CsYMnI3Br3 (Imma) by ML-r²SCAN+U+rVV10 and HSE06 => static dielectric constant 7.6
F8 Na2 Rh1 Y1 (P2/m) by ML-r²SCAN => static dielectric constant 6.6
K1 La1 Se2 (R-3m) by ML-r²SCAN and r²SCAN+rVV10 => static dielectric constant 11.6
MnSc2F8 (C2/m) by ML-r²SCAN+U and HSE06 => static dielectric constant 10.0
BaBi2S2F4 (I4/mmm) by ML-r²SCAN => static dielectric constant 76
BaMg5As4 (P-3m1) by ML-r²SCAN => static dielectric constant 21.1
As2 Cd2 Se6 (R-3) by ML-r²SCAN and r²SCAN+rVV10 => static dielectric constant 13.0
Al1 Li2 O10 Rb1 Sb4 (F-43m) by ML-r²SCAN => static dielectric constant 11.4
Ca2 Ga1 O6 Ta1 (C2/m) by ML-r²SCAN => static dielectric constant 27.7
CuAu2O4 (Pbcn) by ML-r²SCAN => static dielectric constant 9.1
Bi2 In1 Ni1 O6 (Pc) by ML-r²SCAN+U, with HSE06's ε∞ => static dielectric constant 31.8
Ge1 Mg2 P4 Sn1 (I-4) by ML-r²SCAN => static dielectric constant 10.7